Machine-learning estimates for real and hypothetical materials.

With ML-DFT (r2SCAN), we obtain for the (31-2) surface of Ti2Mn3C4 (space group C2/m) an electron work function of 4.18 eV.

With ML-r²SCAN+rVV10, we obtain for amorphous Sn51In49 oxide (remark: a learned potential made the glass) a density ρ of 6.74 g/cc.

With ML-r²SCAN+D3, we obtain for amorphous As36Si15Ge4Sb45 (remark: a learned potential made the glass) a predicted E_g (without band tails) of 1.15 eV.

With ML-r²SCAN+rVV10, we obtain for the (12-35) rhombohedral KCeS2 surface (space group R-3m) a surface energy per unit area of 0.58 J/m2.

Calculations on monoclinic Yb2Si5N8 (space group P21) with ML-r²SCAN, quasi-harmonic to first order yield a mean linear thermal expansion coefficient at 300 K from r2SCAN of 4.8 ppm/K.

With ML-r²SCAN+rVV10, we obtain for the (201) orthorhombic Y2Te2S surface (space group Pnma) an ionization potential of 5.41 eV.

Calculations on tetragonal RbEuBrF2 (space group P4/mbm) with ML-r²SCAN+rVV10 yield a m_h* of 34 m_0.

With ML-r²SCAN+D3, we obtain for non-crystalline Sb46Se54 (remark: a learned potential made the glass) a predicted E_g (without band tails) of 1.32 eV.

With ML-r²SCAN+rVV10 with HSE06 band edges, we obtain for TiAl(101) on Si2N2O(010) (sinoite structure) an n-SBH of 3.63 eV.

With ML-r²SCAN with HSE06 band edges, we obtain for a F_O center in triclinic Na4GeO4 (space group P-1) (remark: further charges may be stable) a (+/0) defect level above the top of the valence band of 3.63 eV.

With ML-r²SCAN+rVV10, we obtain for non-crystalline Si0.93Zr0.07O1.634N0.244 (remark: a learned potential made the glass) a density ρ of 2.52 g/cc.

Calculations on rhombohedral LiSnPt3 (space group R-3m) with ML-r²SCAN+rVV10 yield a predicted band gap E_g of 0.00 eV.

Calculations on non-crystalline 50TeO2–24.4Nb2O5–21.8TiO2–3.8La2O3 (mol%) with ML-r²SCAN+rVV10 (remark: a learned potential made the glass) yield a modulus of elasticity in tension of 64 GPa.

Calculations on HfGe2 on 4H-SiC (000-1) with ML-r²SCAN with HSE06 band edges (remark: this method failed a lab check) yield an n-SBH of 1.50 eV.

With ML-r²SCAN with HSE06's shift, we obtain for non-crystalline 38.3Al2O3–49.6SiO2–12B2O3 (mol%) (remark: a learned potential made the glass; this method failed a lab check) a predicted band gap energy by the Tauc method of 6.41 eV.

Calculations on orthorhombic BiTaCl8 (space group Pnma) with ML-hybrid DFT (HSE06) yield a predicted band gap E_g of 3.80 eV.

With ML-DFT (r2SCAN), we obtain for Ca at infinite dilution in hexagonal Ni (space group P63/mmc) an enthalpy of dissolution of the solute from its elemental form of 1.51 eV.

Calculations on Dy5Ga3 (space group I4/mcm) with ML-DFT (r2SCAN) yield a plasma frequency ω_p of 1.84 eV.

With ML-DFT (r2SCAN), we obtain for triclinic TlPbCuAs2S5 (space group P-1) a predicted band gap E_g of 1.46 eV.

Calculations on a Be_B center in hexagonal SbB3O6 (space group P63) with ML-DD-RSH-CAM (remark: further charges may be stable) yield a (0/-) defect level above the top of the valence band of 1.63 eV.

With ML-r²SCAN+rVV10 with HSE06 band edges, we obtain for Ag vacancy in MgScAgSe2S (space group Cmcm) (remark: further charges may be stable) a (+/0) defect level above the top of the valence band of 0.03 eV.

With ML-DFT (r2SCAN), we obtain for the (100) surface of SrCa2Zr2O7 (space group Cmc21) an ionization potential of 4.74 eV.

With ML-DFT (r2SCAN), we obtain for orthorhombic Li2La2Pr4Ga5Ag5 (space group Amm2) a compression modulus of 60 GPa.

With ML-DFT (r2SCAN), we obtain for the (20-1) monoclinic Sr2O(OH)2 surface (space group C2/m) an ionization potential of 4.50 eV.